crystal & symmetry & functional & predicted absorption onset relative to the band gap [eV] \\
\hline
Na$_3$Ca$_2$SbS$_6$ & #12 & ML-r2SCAN+rVV10 shifted to the HSE06 gap & 0.16 \\